non-crystalline Hf₀.₅₁Al₀.₂₁Ta₀.₁₅La₀.₁₃O₁.₉₀₅
functional: ML-r2SCAN meta-GGA
remark: a learned potential made the glass
static relative permittivity: 18.0

non-crystalline Zn₀.₇₁Mg₀.₂Al₀.₀₉O₁.₀₄₅
functional: ML-r2SCAN+rVV10
remark: a learned potential made the glass
formation energy per atom (E_form): -1.96 eV per atom

amorphous Fe63Nb19Ga18 oxide
functional: ML-r2SCAN+rVV10
remark: a learned potential made the glass
density: 5.02 g/cm3

SrIn₂SnO₆ (space group R3̄), at 300 kelvin
functional: ML-r2SCAN meta-GGA
κ_L (isotopically pure): 8.0 W/(m K)

amorphous Sn56Nb31Hf7As6 oxide
functional: ML-r2SCAN+rVV10
remark: a learned potential made the glass
density: 5.93 g/cm3

a-Ga₀.₇Ti₀.₃O₁.₆₅ on 1L-WS₂
functional: ML-r2SCAN with hybrid band edges
remark: a learned potential made the glass; this method failed a lab check
conduction band discontinuity ΔE_c (positive if higher in Ga₀.₇Ti₀.₃O₁.₆₅): 0.56 eV

Ra₄Ca₂Cl₃F₉ (space group P1)
functional: ML-r2SCAN+rVV10
hole effective mass m_p*: 7.2 m_0

V₂O₅(001)–Os(0001) interface
functional: ML-r2SCAN+rVV10
remark: this method failed a lab check
work of separation: 1.14 J m-2